Machine-learning estimates, not calculations

| Crystal | Space group | Case | Theory | Result |
|---|---|---|---|---|
| monoclinic zirconia | - | defect pair of a Ta dopant on a Zr site and a Ti dopant on a Zr site | ML-estimated HSE06 hybrid DFT | pairing energy for E$_{F}$ at the CBM (isolated defects minus complex) 0.06 eV |
| zinc-blende cadmium telluride | F-43m, no. 216 | defect pair of a Ta dopant on a Cd site and a Ti dopant on a Cd site | ML-estimated HSE06 hybrid DFT | pairing energy for E$_{F}$ at midgap (isolated defects minus complex) -0.05 eV |
| monoclinic IGZO | P2/m, no. 10 | defect pair of a Sn dopant on a Ga site and a Sn dopant on a Zn site, chemically ordered alloy | estimated HSE06 hybrid DFT | pairing energy for neutral pair from neutral constituents (isolated defects minus complex) -0.27 eV |
| 2H-WSe2 | P63/mmc | Al on W's site next to Ta on W's site | surrogate HSE06 hybrid DFT | pairing energy for $\mathrm{Al_{W}}^{-}$ + $\mathrm{Ta_{W}}^{-}$ → ($\mathrm{Al_{W}}$-$\mathrm{Ta_{W}}$)$^{2-}$ (isolated defects minus complex) -0.46 eV |
| rutile titanium dioxide | - | defect pair of a C dopant on a Ti site and an interstitial Ni atom | surrogate HSE06 hybrid DFT | pairing energy for E$_{F}$ at midgap (isolated defects minus complex) 0.91 eV |
| wurtzite gallium nitride | - | defect pair of a Hf dopant on a Ga site and an O dopant on a N site | surrogate HSE06 hybrid DFT | pairing energy for neutral pair from neutral constituents (isolated defects minus complex) -0.25 eV |
| beta-silicon nitride | - | defect pair of a Nb dopant on a Si site and an interstitial H atom | estimated HSE06 hybrid DFT | pairing energy for $\mathrm{Nb_{Si}}^{+}$ + $\mathrm{H_{i}}^{+}$ → ($\mathrm{Nb_{Si}}$-$\mathrm{H_{i}}$)$^{2+}$ (isolated defects minus complex) -0.48 eV |
| c-indium oxide | - | defect pair of a S dopant on an O site and a S dopant on an O site | surrogate HSE06 hybrid DFT | pairing energy for $\mathrm{S_{O}}^{2+}$ + $\mathrm{S_{O}}^{4+}$ → ($\mathrm{S_{O}}$-$\mathrm{S_{O}}$)$^{6+}$ (isolated defects minus complex) -0.95 eV |
| wurtzite aluminum nitride | P6$_{3}$mc, no. 186 | defect pair of a Sn dopant on an Al site and an interstitial Fe atom | ML-predicted HSE06 hybrid DFT | pairing energy for $\mathrm{Sn_{Al}}^{+}$ + $\mathrm{Fe_{i}}^{2+}$ → ($\mathrm{Sn_{Al}}$-$\mathrm{Fe_{i}}$)$^{3+}$ (isolated defects minus complex) -1.26 eV |
| zinc-blende GaP | F-43m | As on P's site next to interstitial Cu | surrogate HSE06 hybrid DFT | pairing energy for $\mathrm{As_{P}}^{0}$ + $\mathrm{Cu_{i}}^{-}$ → ($\mathrm{As_{P}}$-$\mathrm{Cu_{i}}$)$^{-}$ (isolated defects minus complex) 0.24 eV |
| m-hafnium oxide | - | defect pair of a Na dopant on a Hf site and a W dopant on a Hf site | ML-predicted HSE06 hybrid DFT | pairing energy for $\mathrm{Na_{Hf}}^{3-}$ + $\mathrm{W_{Hf}}^{0}$ → ($\mathrm{Na_{Hf}}$-$\mathrm{W_{Hf}}$)$^{3-}$ (isolated defects minus complex) 0.17 eV |
| alpha-quartz silica | - | defect pair of a B dopant on a Si site and a Sc dopant on a Si site | estimated HSE06 hybrid DFT | pairing energy for neutral pair from neutral constituents (isolated defects minus complex) 1.49 eV |
| beta-Ga2O3 | C2/m | P on O's site next to interstitial Mn | surrogate HSE06 hybrid DFT | pairing energy for $\mathrm{P_{O}}^{3+}$ + $\mathrm{Mn_{i}}^{2+}$ → ($\mathrm{P_{O}}$-$\mathrm{Mn_{i}}$)$^{5+}$ (isolated defects minus complex) -1.08 eV |
| CuAu-I ordered In$_{0.5}$Ga$_{0.5}$As | P-4m2, no. 115 | defect pair of a C dopant on an As site and a P dopant on an As site, chemically ordered alloy | estimated HSE06 hybrid DFT | pairing energy for $\mathrm{C_{As}}^{-}$ + $\mathrm{P_{As}}^{0}$ → ($\mathrm{C_{As}}$-$\mathrm{P_{As}}$)$^{-}$ (isolated defects minus complex) -0.02 eV |
| diamond cubic Si | Fd-3m | Pt on Si's site next to interstitial Fe | ML-estimated HSE06 hybrid DFT | pairing energy for neutral pair from neutral constituents (isolated defects minus complex) 0.99 eV |
| diamond-cubic Ge | Fd-3m | B on Ge's site next to O on Ge's site | ML-predicted HSE06 hybrid DFT | pairing energy for neutral pair from neutral constituents (isolated defects minus complex) 0.73 eV |